According to ML-r2SCAN, Cs8O(N3)3(SeO4)F (P1) (remark: without LO-TO splitting) has a highest Γ-point phonon frequency of 1902 cm^-1.